# ML estimates for known or invented materials

Formula & Space group & System & Method & Remark & Result \\
\hline
Y$_3$Al$_5$Cu$_2$Au$_4$ & P4mm & - & ML-DFT-r2SCAN & - & plasma frequency ω$_p$ 5.18 eV \\
Te(10$\bar{1}$0)/trigonal Si$_3$N$_4$(10$\bar{1}$0) heterostructure & - & - & ML-r2SCAN+rVV10 with HSE06 band edges & - & valence band step from Si$_3$N$_4$ to Te 1.77 eV \\
SnGe$_2$O$_5$ & C2 & - & ML-r2SCAN+rVV10 & - & E$_f$ -1.69 eV per atom \\
Ca$_6$Mg$_3$In$_6$Sn$_5$Au & R3m & - & ML-DFT-r2SCAN & - & plasma frequency ω$_p$ 2.38 eV \\
Pd$_8$Ga$_2$Si & C2/m & (11$\bar{2}$) surface plane & ML-DFT-r2SCAN & - & E$_{vac}$ − E$_F$ 4.81 eV \\
RaSbS$_3$ & Pm$\bar{3}$m & (110) surface plane & ML-r2SCAN+rVV10 & - & E$_{vac}$ − E$_F$ 4.83 eV \\
Fe$_{73}$Ba$_{21}$Ni$_6$ amorphous alloy & - & - & ML-DFT-r2SCAN & a learned potential made the glass & per-atom formation energy 0.17 eV per atom \\
Mg$_2$Zn$_2$Te$_3$Br$_2$ & I$\bar{4}$m2 & - & ML-r2SCAN+rVV10 & - & shear modulus G 12.6 GPa \\
Lu deposited on Si(111), with N segregation & - & - & ML-r2SCAN with HSE06 band edges & this method failed a lab check & Φ$_{Bn}$ 0.26 eV \\
GeBi$_3$Mo$_2$O$_{10}$ & Pnnm & - & ML-DD-r2SCANH with spin-orbit coupling & - & estimated energy band gap 1.10 eV \\
1L GeS supported on Cu(110) & - & - & ML-r2SCAN+rVV10 with HSE06 band edges & this method failed a lab check & Φ$_{Bn}$ 0.91 eV \\
Nb5AlSb2 & I4/mcm & - & ML-DFT-r2SCAN & - & estimated energy band gap 0.00 eV \\